crystal  space group  system  functional  energy to exchange two nearby atoms [eV]
Ni4Ge3Si  P21/m  Ge and Si on each other's sites, charge: 0  ML-r²SCAN  0.02
MnRh$_{3}$  I4/mmm, no. 139  pair of Mn_Rh and Rh_Mn antisite defects, charge: 0  ML-r²SCAN  0.24